Estimated by a model fitted to DFT

{"compound": "Fddd TiSi2 (111) grown on R-3m Bi2Te2S (0001)", "method": "ML-predicted r²SCAN+rVV10", "remark": "this method failed a lab check: work of separation", "work of separation [J/m²]": 0.42}
{"compound": "Pm-3m ZrRu(100) on Pnnm PtGe2(101)", "method": "ML-predicted r²SCAN+rVV10", "work of separation [J/m²]": 3.84}
{"compound": "I4/mmm Sr2ZnN2 (001) grown on Cmc21 Sr2Nb2O7 (010)", "method": "ML-predicted r²SCAN+rVV10", "work of separation [J/m²]": 1.12}
{"compound": "Fm-3m TaN(100) on Fm-3m RbCl(100)", "method": "ML-predicted r²SCAN+rVV10", "remark": "this method failed a lab check: work of separation", "work of separation [J/m²]": 0.35}
{"compound": "Fm-3m HgF2 (111) grown on C2/c BiVO4 (010)", "method": "ML-predicted r²SCAN+rVV10", "work of separation [J/m²]": 0.71}
{"compound": "Pm-3m NdB6 (111) grown on I41/amd YPO4 (110)", "method": "ML-predicted r²SCAN+rVV10", "remark": "this method failed a lab check: work of separation", "work of separation [J/m²]": 1.1}
{"compound": "P4/nmm WO3 (001) grown on P4/nmm BaHI (001)", "method": "ML-predicted r²SCAN+rVV10", "work of separation [J/m²]": 0.18}
{"compound": "Pm-3m TmIn3 (100) grown on I4/mmm ZrAl3 (001)", "method": "ML-predicted r²SCAN+rVV10", "work of separation [J/m²]": 2.18}
{"compound": "Fm-3m NbN (100) grown on P4/nmm PrOBr (001)", "method": "ML-predicted r²SCAN+rVV10", "remark": "this method failed a lab check: work of separation", "work of separation [J/m²]": 0.42}
{"compound": "Fd-3m ZrW2 (110) grown on Pnma CaSnO3 (100)", "method": "ML-predicted r²SCAN+rVV10", "remark": "this method failed a lab check: work of separation", "work of separation [J/m²]": 3.68}
{"compound": "Fm-3m LaTe(100) on Cmm2 V2MoO8(010)", "method": "ML-predicted r²SCAN+rVV10", "remark": "this method failed a lab check: work of separation", "work of separation [J/m²]": 2.8}
{"compound": "Fd-3m SrPd2 (111) grown on R-3m HgIn (01-12)", "method": "ML-predicted r²SCAN+rVV10", "work of separation [J/m²]": 2.09}
{"compound": "Li(110) on Si-ended W5Si3(110) (W5Si3 structure)", "method": "ML-predicted r²SCAN+rVV10", "remark": "this method has passed no lab check, and failed one on pairs that react", "work of separation [J/m²]": 2.14}
{"compound": "P4/mmm TiAlN2 (001) [rock salt (100)] grown on I4/mcm CuAl2 (101)", "method": "ML-predicted r²SCAN+rVV10", "work of separation [J/m²]": 1.77}
{"compound": "F-43m CdS (110) grown on F-43m ScNiSb (100)", "method": "ML-predicted r²SCAN+rVV10", "work of separation [J/m²]": 1.13}
{"compound": "P63/mmc MoS2(0001) on Cmcm Ta3N5(110)", "method": "ML-predicted r²SCAN+rVV10", "work of separation [J/m²]": 0.37}
{"compound": "P63/mmc Zr(0001) on Fm-3m InTe(100)", "method": "ML-predicted r²SCAN+rVV10", "work of separation [J/m²]": 2.33}
{"compound": "Fm-3m Co(110) on P-43m Cu3VS4(110)", "method": "ML-predicted r²SCAN+rVV10", "remark": "this method failed a lab check: work of separation", "work of separation [J/m²]": 2.15}
{"compound": "P63/mmc InSe (0001) grown on I4/mmm Rb2HgO2 (001)", "method": "ML-predicted r²SCAN+rVV10", "work of separation [J/m²]": 0.18}
{"compound": "P6/mmm LaZn5(10-10) on Cmc21 Bi2SiO5(100)", "method": "ML-predicted r²SCAN+rVV10", "remark": "this method failed a lab check: work of separation", "work of separation [J/m²]": 2.43}
{"compound": "P6/mmm LaCu2 (10-11) grown on Fd-3m Ge (111)", "method": "ML-predicted r²SCAN+rVV10", "remark": "this method failed a lab check: work of separation", "work of separation [J/m²]": 2.17}
{"compound": "C2/m TaTe2 (20-1) grown on Fm-3m Al (111)", "method": "ML-predicted r²SCAN+rVV10", "work of separation [J/m²]": 0.62}
{"compound": "Fddd TiSi2(010) on Im-3m Li(100)", "method": "ML-predicted r²SCAN+rVV10", "work of separation [J/m²]": 1.89}
{"compound": "Fm-3m Au (110) grown on Fm-3m SrF2 (111)", "method": "ML-predicted r²SCAN+rVV10", "remark": "this method failed a lab check: work of separation", "work of separation [J/m²]": 0.49}
{"compound": "Fm-3m Ag (111) grown on Pm-3m LaCd (111)", "method": "ML-predicted r²SCAN+rVV10", "work of separation [J/m²]": 2.06}
{"compound": "KBr (001) (rock salt type)/Na (110) interface", "method": "ML-predicted r²SCAN+rVV10", "remark": "this method failed a lab check: a work of adhesion's change between two substrates", "work of separation [J/m²]": 0.16}
{"compound": "P-421c Pd4S (110) grown on I4/mmm ZrH2 (101)", "method": "ML-predicted r²SCAN+rVV10", "work of separation [J/m²]": 3.24}
{"compound": "P4/mmm MnPt (001) grown on Fm-3m MgSe (100)", "method": "ML-predicted r²SCAN+rVV10", "remark": "this method failed a lab check: work of separation", "work of separation [J/m²]": 1.6}
{"compound": "P63/mmc Ti2InN(0001) on P42/n Zr3Si(100)", "method": "ML-predicted r²SCAN+rVV10", "work of separation [J/m²]": 3.68}
{"compound": "C2/m Nb6C5 (11-1) grown on P63/mmc Ru (10-11)", "method": "ML-predicted r²SCAN+rVV10", "work of separation [J/m²]": 4.36}
{"compound": "Im-3m Nb (110) grown on Fd-3m Co3O4 (110)", "method": "ML-predicted r²SCAN+rVV10", "remark": "this method failed a lab check: work of separation", "work of separation [J/m²]": 4.95}
{"compound": "Ta3N5 (011) (pseudobrookite type)/RuAl (110) interface", "method": "ML-predicted r²SCAN+rVV10", "remark": "this method failed its lab check", "work of separation [J/m²]": 2.04}